# Approximate values from a learned model

Calculations on Y(0001)/NiGe(210) (MnP type) with ML-r²SCAN+rVV10 (remark: this method failed a lab check) yield a work of separation of 3.22 J/m². With ML-r²SCAN+rVV10, we obtain for Na(110)/CaO(110) (rock salt type) (remark: this method failed a lab check) a work of separation of 0.93 J/m². Calculations on La(111)/Cu2O(111) (cuprite type) with ML-r²SCAN+rVV10 (remark: this method failed a lab check) yield a work of separation of 3.19 J/m². Calculations on Ag(111) on ReB2(10−10) (rhenium diboride structure) with ML-r²SCAN+rVV10 (remark: this method failed a lab check) yield a work of separation of 2.74 J/m². Calculations on Zr(0001)/CaZrO3(001) (orthorhombic perovskite type) with ML-r²SCAN+rVV10 (remark: this method failed a lab check) yield a work of separation of 2.15 J/m². Calculations on Pt3Sn(111)/HfO2(001) (baddeleyite structure) with ML-r²SCAN+rVV10 (remark: this method failed a lab check) yield a work of separation of 1.14 J/m². With ML-r²SCAN+rVV10, we obtain for Pt3Sn(111)/LiF(110) (rock salt type) (remark: this method failed a lab check) a work of separation of 0.57 J/m². With ML-r²SCAN+rVV10, we obtain for AgMg(110)/AlN(10−10) (wurtzite type) (remark: this method failed a lab check) a work of separation of 1.75 J/m².